# Learned estimates of DFT results for real and hypothetical materials (not calculations)

When BaSr2Ta2GeO9 [P-1, #2] is calculated with ML-r2SCAN+U, the bulk modulus is 126 GPa.